GaFe₃Zn₂Te₈ [No. 166]
functional: ML-r²SCAN+U
bulk modulus: 51.9 GPa

NbSiWN₄ [No. 2]
functional: ML-r2SCAN
energy of formation: -0.91 eV per atom

(100)-oriented Cd₁₃Ge₂I₂₄ surface [No. 2]
functional: an ML model of the study of adsorption in HSE06 (starting from r²SCAN's structures)
adsorption energy of H by HSE06: 0.81 eV

(101̄7)-oriented delafossite CeKS₂ surface
functional: ML-r2SCAN
surface energy: 0.49 J/m²

SnAsS glass (atomic ratio Sn:As:S = 13:37:50)
functional: ML-r²SCAN+rVV10
remark: a learned potential made the glass
Young's modulus: 20.1 GPa

Ag(111)/ML GeSe junction
functional: ML-r²SCAN+rVV10 with HSE06 band edges
remark: this method failed a lab check
electron barrier: 0.84 eV

P-3m1 Ba5Nb4O15(0001) on P4/nmm NdOCl(001)
functional: ML-r²SCAN+rVV10 with HSE06 band edges
remark: 4f levels left out
valence offset (film less substrate): 2.16 eV

junction between GaAs₁₋ₓSbₓ (x = 0.8125) and GaSb on AlAs₀.₀₆₂₅Sb₀.₉₃₇₅(001)
functional: ML-HSE06+SOC
remark: this method failed a lab check
hole barrier from the first layer into the second: -0.01 eV

(022̄1)-oriented MoSc₄N₅ surface [No. 166]
functional: an ML model of the study of adsorption in HSE06 (starting from r²SCAN+rVV10's structures)
adsorption energy of S by HSE06: -2.14 eV

Al₅CrTi₂ [No. 123]
functional: ML-PBEsol
bulk modulus: 122 GPa

ScNaSe₂ [No. 166]
functional: ML-r²SCAN+rVV10
energy of formation: -1.86 eV per atom

Pt3Sn(111) on La2SiO5(100) (X1 oxyorthosilicate structure)
functional: ML-r²SCAN+rVV10 with HSE06 band edges
electron barrier: 3.40 eV